Compound	Theory	Remark	Work of separation [J/m²]
PrH2(110)/Ru(0001)	ML-r2SCAN+rVV10	this method failed a lab check	2.44
Mo2C(101)/YSb(100)	ML-r2SCAN+rVV10	this method failed a lab check	2.39
InI(001)/SmRh(100), coincidence cell 4	ML-r2SCAN+rVV10	this method failed a lab check	2.12
AgBr(100)/cubic ZnS(110)	ML-r2SCAN+rVV10	this method failed a lab check	0.53
Pt(111)/LaTaO4(001)	ML-r2SCAN+rVV10	this method failed a lab check	1.26
Pmmn Cu3Sn(100) on P-3m1 Mg3Sb2(01-11), fit 4	ML-r2SCAN+rVV10	this method failed a lab check	0.95
Al(111)/CaGa4O7(110)	ML-r2SCAN+rVV10	this method failed a lab check	1.61
TaMoN(001)/V2O5(001)	ML-r2SCAN+rVV10	this method failed a lab check	1.95
Fm-3m Li2S(110) on Pnma FeB(210)	ML-r2SCAN+rVV10	this method failed a lab check	1.11
Mg2GeO4(110)/Li2Te(111)	ML-r2SCAN+rVV10	this method failed a lab check	1.16
SiTe2(0001)/Pt3Te4(0001)	ML-r2SCAN+rVV10	this method failed a lab check	0.39
Te(10-10)/ScNiSb(110), coincidence cell 2	ML-r2SCAN+rVV10	this method failed a lab check	1.38
NaI(100)/rhombohedral Al2O3(0001)	ML-r2SCAN+rVV10	this method failed a lab check	0.84
PrMg(110)/Bi2Te3(0001)	ML-r2SCAN+rVV10	this method failed a lab check	1.57
C2/m Ni3Sn4(100) on Fm-3m SrF2(111), fit 2	ML-r2SCAN+rVV10	this method failed a lab check	0.63
rhombohedral BaTiO3(11-20)/FeAs2(010)	ML-r2SCAN+rVV10	this method failed a lab check	0.81
trigonal Si3N4(10-10)/V2O5(001)	ML-r2SCAN+rVV10	this method failed a lab check	1.27
TaC(100)/TaNi3(100)	ML-r2SCAN+rVV10	this method failed a lab check	3.45
GaP(100)/NbB2(10-11)	ML-r2SCAN+rVV10	this method failed a lab check	2.05
CdSiAs2(101)/HgCdTe2(001) [zincblende (100)]	ML-r2SCAN+rVV10	this method failed a lab check	0.42
tetragonal GeO2(110)/BaMoO4(001)	ML-r2SCAN+rVV10	this method failed a lab check	0.83
Na4OI2(001)/Bi2TeO5(100)	ML-r2SCAN+rVV10	this method failed a lab check	0.29
P-4m2 Si3Ge(210) [diamond structure (310)] on Im-3m W(110)	ML-r2SCAN+rVV10	this method failed a lab check	3.88
P4/mcc NbTe4(100) on Pm-3m RuAl(110)	ML-r2SCAN+rVV10	this method failed a lab check	1.78
InS(010)/LaVO4(001)	ML-r2SCAN+rVV10	this method failed a lab check	0.79
WC(10-11)/SrSiO3(10-1)	ML-r2SCAN+rVV10	this method failed a lab check	1.22
Ni2Si(100)/Ga2AsP(100) [zincblende (110)]	ML-r2SCAN+rVV10	this method failed a lab check	2.25
Pnma SrNbO3(010) on P63/mmc BN(0001)	ML-r2SCAN+rVV10	this method failed a lab check	0.54
P4/mbm Nb3Si2(100) on I4/mcm CuAl2(101)	ML-r2SCAN+rVV10	this method failed a lab check	3.28
RuP2(101)/KN3(112)	ML-r2SCAN+rVV10	this method failed a lab check	0.62
Pm-3n W(110) on P4/mmm CoNi(001)	ML-r2SCAN+rVV10	this method failed a lab check	5.47
CoSi2(110)/CaSc2O4(001)	ML-r2SCAN+rVV10	this method failed a lab check	1.40